# Learned estimates of DFT results for known or invented materials (not first-principles results)

ML-r2SCAN+rVV10 run on TiSb2O6(OH)2 (C2/m) finished: hole eff. mass = 3 mₑ
ML-r2SCAN+rVV10 run on Nb2AsSe10 (P2_12_12) finished: hole eff. mass = 3 mₑ
ML-r²SCAN run on cesium hexabromoselenate (P-3m1) finished: hole eff. mass = 2.0 mₑ
ML-r²SCAN run on Ag3RbO2 (R-3m) finished: hole eff. mass = 1.5 mₑ
ML-r2SCAN+U run on AcFe2PaO8 (I-4m2) finished: hole eff. mass = 1.9 mₑ
ML-r²SCAN run on NaHfO(PO4) (C2/c) finished: hole eff. mass = 2.7 mₑ
ML-r²SCAN run on K3LaO3 (Imma) finished: hole eff. mass = 3 mₑ
ML-r2SCAN+rVV10 run on Tl2Mg(CO3)2 (R-3) finished: hole eff. mass = 2.6 mₑ
ML-r2SCAN+rVV10 run on K5AgP2 (P6_3/mmc) finished: hole eff. mass = 4 mₑ
ML-r2SCAN+rVV10 run on Be3SrCa2Te6 (C2/m) finished: hole eff. mass = 0.5 mₑ
ML-r2SCAN+rVV10 run on SrSnTe2 (R-3m) finished: hole eff. mass = 0.4 mₑ
ML-r²SCAN run on Y3In5Fe2F30 (C2/m) finished: hole eff. mass = 17 mₑ
ML-r2SCAN+rVV10 run on C13H9ICl2S2 (P-1) finished: hole eff. mass = 6 mₑ
ML-r2SCAN+rVV10 run on C6H18N2O6P2 (P21/c) finished: hole eff. mass = 12 mₑ
ML-r2SCAN+U run on Ca2CoAlO5 (P21/c) finished: hole eff. mass = 3 mₑ
ML-r²SCAN run on strontium tetraborate (Pmn2_1) finished: hole eff. mass = 5 mₑ
ML-r²SCAN run on BiMgGaS4 (Imma) finished: hole eff. mass = 0.7 mₑ
ML-r2SCAN+rVV10 run on aluminum arsenite (P2_1/c) finished: hole eff. mass = 2.8 mₑ
ML-r²SCAN run on KNaBaSn (F-43m) finished: hole eff. mass = 0.8 mₑ
ML-r2SCAN+rVV10 run on YLi3Sc2Te6 (C2/m) finished: hole eff. mass = 0.4 mₑ
ML-r²SCAN run on Ca6Gd6Rh2O17 (R-3m) finished: hole eff. mass = 4 mₑ
ML-r2SCAN+rVV10 run on Ag2MnSnSe4 (Pmn2_1) finished: hole eff. mass = 1.1 mₑ
ML-r²SCAN run on HfW3O8 (P2_1) finished: hole eff. mass = 4 mₑ
ML-r²SCAN run on Gd2Na2SeS3 (Cccm) finished: hole eff. mass = 0.9 mₑ
ML-r²SCAN run on Pb4CaF10 (I4/m) finished: hole eff. mass = 5 mₑ
ML-r²SCAN run on Gd2RuO6 (C2/c) finished: hole eff. mass = 8 mₑ
ML-r2SCAN+rVV10 run on BaLaAgSeS2 (Cmcm) finished: hole eff. mass = 1.1 mₑ
ML-r2SCAN+rVV10 run on CsKS3 (C2/c) finished: hole eff. mass = 5 mₑ
ML-r²SCAN run on magnesium fluoride (Pbca) finished: hole eff. mass = 9 mₑ
ML-r2SCAN+rVV10 run on RbLiB2Br8 (P-3) finished: hole eff. mass = 4 mₑ
ML-r²SCAN run on SrMgIn2O5 (Pnnm) finished: hole eff. mass = 2.2 mₑ
ML-r2SCAN+rVV10 run on C6H5NO5Se (P21) finished: hole eff. mass = 6 mₑ